Machine-learning estimates, not calculations

[ML-r²SCAN+rVV10] B20 PdGa(100)/monoclinic Pd7Se2(10-1) interface: work of separation = 2.74 J/m²
[ML-r²SCAN+rVV10] P-3m1 TiS2(0001) on Pm-3m UO3(110): work of separation = 0.22 J/m²